Crystal	Theory	Remark	Interface separation energy [J m⁻²]
Tl(0001)/pseudobrookite-type Ta3N5(110) interface	ML-r2SCAN+rVV10	this method failed a lab check	0.72